tetragonal Ba3Si6B13SbC2 in P41, Va_Sb
functional: ML-r2SCAN with HSE06 band edges
remark: further charges may be stable
transition level above valence band (0/-1): 1.01 eV

triclinic Ba9Te2As11Rh3W in P-1, Rh_i
functional: ML-HSE
remark: further charges may be stable
transition level above valence band (0/-1): 0.56 eV